Pnma TiSi(110) on P-3m1 BaMg2Sb2(0001) / ML-r²SCAN+rVV10 (remark: this method failed a lab check) / work of separation per unit area 1.3 J m⁻²
PdS2(001) on top of TiO2(112) (I4_1/amd) / ML-r²SCAN+rVV10 (remark: this method failed a lab check) / work of separation per unit area 0.3 J m⁻²
Sr(0001) on top of CaO(100) / ML-r²SCAN+rVV10 (remark: this method failed a lab check) / work of separation per unit area 0.4 J m⁻²
ScSi(010) on top of Sr3Sn2O7(001) / ML-r²SCAN+rVV10 (remark: this method failed a lab check) / work of separation per unit area 1.9 J m⁻²
PrH2(110) on top of WSe2(0001), fit 2 / ML-r²SCAN+rVV10 (remark: this method failed a lab check) / work of separation per unit area 0.8 J m⁻²
Li2Se(110) on top of ThOSe(001) / ML-r²SCAN+rVV10 (remark: this method failed a lab check) / work of separation per unit area 0.5 J m⁻²
Ta2AlC(0001) on top of ErAs(100) / ML-r²SCAN+rVV10 (remark: this method failed a lab check) / work of separation per unit area 2.7 J m⁻²
P-6m2 WC(10-10) on R-3m SrCN2(01-12), fit 2 / ML-r²SCAN+rVV10 (remark: this method failed a lab check) / work of separation per unit area 0.9 J m⁻²
Pbcm CaNb2O4(010) on I4/mcm Fe2B(211) / ML-r²SCAN+rVV10 (remark: this method failed a lab check) / work of separation per unit area 1.6 J m⁻²
PtSi(100) on top of BiCuS2(001) / ML-r²SCAN+rVV10 (remark: this method failed a lab check) / work of separation per unit area 1.3 J m⁻²
Fm-3m Na2O(111) on Im-3m W(110) / ML-r²SCAN+rVV10 (remark: this method failed a lab check) / work of separation per unit area 0.5 J m⁻²
ThCu2P2(0001) on top of ZrSe3(001) / ML-r²SCAN+rVV10 (remark: this method failed a lab check) / work of separation per unit area 0.6 J m⁻²
Sc3InN(100) on top of SnO2(110) / ML-r²SCAN+rVV10 (remark: this method failed a lab check) / work of separation per unit area 3.3 J m⁻²
CsO(010) on top of Cu3TaS4(110), fit 2 / ML-r²SCAN+rVV10 (remark: this method failed a lab check) / work of separation per unit area 0.9 J m⁻²
R-3m Bi2Te2Se(0001) on Immm CsS(010) / ML-r²SCAN+rVV10 (remark: this method failed a lab check) / work of separation per unit area 0.2 J m⁻²
I4/mmm Ba2HfS4(001) on F-43m InSb(110) / ML-r²SCAN+rVV10 (remark: this method failed a lab check) / work of separation per unit area 0.3 J m⁻²
SiGe(110) on top of HfS2(0001) / ML-r²SCAN+rVV10 (remark: this method failed a lab check) / work of separation per unit area 0.3 J m⁻²
AgCu2PS4(010) on top of Tm2O2S(0001) / ML-r²SCAN+rVV10 (remark: this method failed a lab check) / work of separation per unit area 0.6 J m⁻²
Na(100) on top of MgRh2O4(100) / ML-r²SCAN+rVV10 (remark: this method failed a lab check) / work of separation per unit area 2.8 J m⁻²
BaMg2Bi2(0001) on top of ZnSnF6(01-12) / ML-r²SCAN+rVV10 (remark: this method failed a lab check) / work of separation per unit area 0.9 J m⁻²
K2PtCl4(001) on top of polar orthorhombic ZrO2(100), fit 2 / ML-r²SCAN+rVV10 (remark: this method failed a lab check) / work of separation per unit area 0.2 J m⁻²
Ti2O3(0001) on top of PbO(100) / ML-r²SCAN+rVV10 (remark: this method failed a lab check) / work of separation per unit area 0.9 J m⁻²
ZnSnF6(01-12) on top of HfO2(011) (Pbca) / ML-r²SCAN+rVV10 (remark: this method failed a lab check) / work of separation per unit area 1.0 J m⁻²
MoSe2(0001) on top of Na2O(110) / ML-r²SCAN+rVV10 (remark: this method failed a lab check) / work of separation per unit area 0.4 J m⁻²
Fe2B(101) on top of Fe3Al(100) / ML-r²SCAN+rVV10 (remark: this method failed a lab check) / work of separation per unit area 5.0 J m⁻²
ZnSe(100) on top of WC(10-10) / ML-r²SCAN+rVV10 (remark: this method failed a lab check) / work of separation per unit area 1.4 J m⁻²
NdPdBi(110) on top of NiSb2(010) / ML-r²SCAN+rVV10 (remark: this method failed a lab check) / work of separation per unit area 1.5 J m⁻²
tetragonal GeO2(110) on top of ScNi2(110) / ML-r²SCAN+rVV10 (remark: this method failed a lab check) / work of separation per unit area 2.9 J m⁻²
Fm-3m LuN(100) on P-3m1 HfTe2(0001) / ML-r²SCAN+rVV10 (remark: this method failed a lab check) / work of separation per unit area 0.6 J m⁻²
R-3m Bi(0001) on P42/mbc SeO2(100) / ML-r²SCAN+rVV10 (remark: this method failed a lab check) / work of separation per unit area 0.2 J m⁻²
NbSe2(0001) on top of rhombohedral Al2O3(01-12) / ML-r²SCAN+rVV10 (remark: this method failed a lab check) / work of separation per unit area 0.5 J m⁻²
ilmenite-type CaSnO3(10-14) on top of SrCuAs(11-20) / ML-r²SCAN+rVV10 (remark: this method failed a lab check) / work of separation per unit area 1.4 J m⁻²